According to ML-r2SCAN+rVV10, BaRhTe4 (P2/m) has a bulk modulus of 36.7 GPa.